1. orthorhombic GeHfMg4Pt2 (Cmmm): ML-r²SCAN plasma frequency 4.3 eV
2. Hf4CoSi (P4/mcc), (110) surface: ML-r²SCAN work function 3.5 eV
3. trigonal ClGaHgS (P3m1): ML-r2SCAN+rVV10 electron effective mass 0.26 electron masses
4. Nb3Sn(100) contact to CaZn2P2(0001): ML-r2SCAN+rVV10 with HSE06 band edges (remark: this method failed a lab check) electron barrier 0.8 eV
5. Si0.125Ge0.875/GaAs0.125P0.875 on Si0.25Ge0.75(001): ML-HSE06 with spin–orbit coupling (remark: this method failed a lab check) hole barrier from the first layer into the second 0.7 eV
6. monoclinic HfSi2Th(110) surface (C2/c): ML-r²SCAN surface energy 1.4 J/m²
7. MgZrS3 (Pnma), at 300 K: ML-r²SCAN isotopically pure lattice thermal conductivity 3.0 W/(m K)
8. CuZn on InGaP2(110): ML-r²SCAN interface energy 0.9 J/m²
9. Sr5BaO6 (R-3c): ML-r²SCAN predicted band gap 3.5 eV
10. La3YSc4O12 (Pm), (10-3) surface, from the bulk band edges: ML-HSE06 ionization energy 6.8 eV
11. ScRu5Ga4 (P4/mmm): ML-r²SCAN predicted band gap 0.0 eV
12. InAs/CdSe heterojunction, pseudomorphic on InP(001): ML-HSE06 with spin–orbit coupling (remark: this method failed a lab check) electron barrier from the first layer into the second 0.2 eV